Ho2Fe2Al in Immm by ML-r2SCAN meta-GGA -> plasma energy 2.4 eV
BaSi/diamond(001) by ML-r²SCAN with HSE06 band edges (remark: this method failed a lab check) -> φBn 4.0 eV
Cu2NaBa2W2O8(AsO4) in P-1, #2 by ML-r²SCAN0 -> static relative permittivity 10
CdSnAs2 in I-42d, (100) surface by ML-r²SCAN+rVV10 -> surface formation energy 0.7 J/m2